Neural-network predictions for real and hypothetical materials (not first-principles results):

[ML-r2SCAN meta-GGA] TmNiAs in F-43m: largest harvesting figure = 2.1 GPa
[ML-r2SCAN+rVV10] Cmcm BaPd(010)/Fm-3m ZrN(100): contact potential = 0.0 eV